Surrogate-model predictions (not calculations):

[ML-r2SCAN meta-GGA] amorphous As81Ta12Ti7 oxide (remark: a learned potential made the glass): predicted Eg including tail states = 3.23 eV
[ML-HSE06 hybrid DFT] amorphous Si64Mg17La11Y8 oxynitride with 6% N (remark: a learned potential made the glass): predicted Eg including tail states = 5.10 eV